ML estimates (not simulated directly)

When Rb9Li6TiBiF22 (P-1, No. 2) is calculated with ML-DFT-HSE06, the estimated bandgap is 5.06 eV.
We ran ML-DFT-r2SCAN on a (01-12) slab of Ag6Ga7 (R-3m, No. 166) and found that its E_vac − EF is 4.31 eV.
When a Cl-on-S substitution in CuPt2S4 (P2/m, No. 10) (at the defect's most favorable μ limit) is calculated with ML-r2SCAN with HSE06 band edges (remark: further charges may be stable), the formation energy ΔEf with the Fermi level at the center of the bandgap is 0.81 eV.
When Ca2SnS (R3, No. 146) is calculated with ML-r2SCAN+rVV10, the ΔHf is -1.50 eV per atom.
When a (0001) slab of Fe2NF (R-3m, No. 166) is calculated with ML-BEEF-vdW, on RPBE's structures, the ΔE_ads of O* (DFT, BEEF-vdW) is 0.13 eV.
We ran ML-DFT-r2SCAN on a (510) slab of MgGa4GeP6 (C222, No. 21) and found that its E_vac − E_VBM is 5.51 eV.
We ran ML-DFT-r2SCAN on the crystalline PdC–a-ZrO2 interface, interfacial oxygen 4.5 nm⁻² (remark: a learned potential made the glass) and found that its work per unit area to separate the interface without relaxation is 2.93 J/m2.
When an interstitial H atom in ordered Ga1.5Al0.5O3 (Cm, No. 8) is calculated with an ML model of the study of a defect (r2SCAN, against HSE06's band edges) (remark: further charges may be stable), the defect formation enthalpy at mid-gap EF under the growth conditions most favourable to the defect is 0.15 eV.
We ran ML-DFT-HSE06 on GeBi3As3Se3 (C2, No. 5) and found that its estimated bandgap is 0.59 eV.
When Cs2NpPu2S6 (C2/m) is calculated with ML-DFT-HSE06, the estimated bandgap is 1.90 eV.
When the (031) surface of HfNb2C2 (Immm) is calculated with ML-DFT-r2SCAN, the E_vac − EF is 3.69 eV.
We ran ML-r2SCAN+rVV10 with HSE06 band edges on F on S's site in ZnTa2S6 (P-31m) (in the growth that favours it most) (remark: further charges may be stable) and found that its formation energy ΔEf with the Fermi level at the center of the bandgap is 0.08 eV.